# Values estimated by a neural network for known or invented materials

[ML-DFT-r2SCAN] Y₅Hf₂Cu₄Si₄Rh₄ [P1]: states at the Fermi level = 0.520 per eV per atom
[ML-r2SCAN+rVV10 shifted to the HSE06 gap] C₂₈H₂₈Cl₂Sn₂ [P-1]: birefringence at 589 nm = 0.123
[ML-DFT-r2SCAN] K3Li2ScF8 [P-3m1]: net moment = 0.000 μB/atom
[ML-DFT-r2SCAN] SrBi₃(BO₃)₄ [R32]: widest phonon gap = 217 cm-1
[ML-DFT-r2SCAN] LaPt2In7 [I4/mmm]: width of hyperbolic range = 0.000 eV
[ML-DFT-r2SCAN] yttrium aluminum germanide YAl₃Ge₃ [R-3]: hydrostatic bulk modulus = 68 GPa
[ML-r2SCAN+rVV10] PdCu₂Bi intermetallic [Fm-3m]: Poisson ratio = 0.436
[ML-DFT-r2SCAN] radium vanadium oxide RaV₂O₆ [C222]: electron density of states mass = 4.8 m_e
[ML-r2SCAN+rVV10] V2Cu3SbP3 [Cm]: cohesive energy with spin-orbit coupling = 4.30 eV/atom
[ML-DFT-r2SCAN] YSc₆Ta₁₂Zn₅ intermetallic [Im-3m]: mean sound speed = 2.31 km/s
[ML-DFT-r2SCAN] strontium calcium silicide SrCaSi [Pnma]: estimated gap slope with log volume = 1.38 eV
[ML-DFT-r2SCAN] Fe₂Co₆Ni₅ intermetallic [R-3m]: elastic constant (C12) = 141 GPa